Ti6SnTe (Pm-3) was studied in ML-r²SCAN+rVV10, where its plasma energy ħω_p equals 2.6 eV.

hexagonal Zr$_{5}$CdSb$_{3}$ (P6$_{3}$/mcm) was studied in ML-r2SCAN, where its plasma energy ħω_p equals 2.5 eV.

Within ML-r2SCAN, SrLa4As4Ir3 (Pmmm) is found to have a plasma energy ħω_p of 2.7 eV.

Within ML-r2SCAN, cubic niobium monosulfide (Fm$\bar{3}$m) is found to have a Drude plasma frequency calculated with r2SCAN of 7.8 eV.

Ti2Sb3Ag (P-3m1) was studied in ML-r2SCAN, where its plasma energy ħω_p equals 2.9 eV.

As3Se (Pmm2) was studied in ML-r²SCAN+rVV10, where its plasma energy ħω_p equals 6.7 eV.

Within ML-r2SCAN, hexagonal Sc$_{6}$CoGa$_{2}$H$_{10}$ (P$\bar{6}$2c) is found to have a plasma energy ħω_p of 1.7 eV.

Within ML-r2SCAN, monoclinic ZrAu$_{6}$Ga (C2/m) is found to have a plasma energy ħω_p of 4.2 eV.